Surrogate-model predictions

[estimated hybrid DFT (HSE06)] monoclinic zirconia (space group P2₁/c), Nb_Zr-Nb_Zr complex: binding energy (positive if they attract) (Fermi level at the conduction band's bottom) = -0.1 eV
[ML-estimated hybrid DFT (HSE06)] α-quartz SiO2 (space group P3221), Sn on Si's site next to a vacancy of Si: binding energy (positive if they attract) (Sn_Si(0) + v_Si(-2) → Sn_Si–v_Si(-2)) = 1.91 eV
[ML-hybrid DFT (HSE06)] germanium-I, Bi_Ge-Te_Ge complex: binding energy (positive if they attract) (Bi_Ge(+1) + Te_Ge(+2) → Bi_Ge–Te_Ge(+3)) = -0.69 eV
[surrogate hybrid DFT (HSE06)] wurtzite gallium nitride, Hf_Ga-O_N complex: binding energy (positive if they attract) (Fermi level at mid-gap) = -0.52 eV
[ML-hybrid DFT (HSE06)] beta-Ga2O3 (space group C2/m), Mo on Ga's site next to interstitial H: binding energy (positive if they attract) (Mo_Ga(+1) + H_i(+1) → Mo_Ga–H_i(+2)) = -0.32 eV
[ML-predicted hybrid DFT (HSE06)] cubic yttrium oxide, C_Y-Cl_O complex: binding energy (positive if they attract) (between neutral defects) = 3.48 eV
[ML-estimated hybrid DFT (HSE06)] rutile tin dioxide (space group P4₂/mnm), Ge_Sn-Zn_Sn complex: binding energy (positive if they attract) (Fermi level at the conduction band's bottom) = 0.14 eV
[ML-estimated hybrid DFT (HSE06)] C (space group Fd-3m), Si on C's site next to interstitial Na: binding energy (positive if they attract) (between neutral defects) = -0.18 eV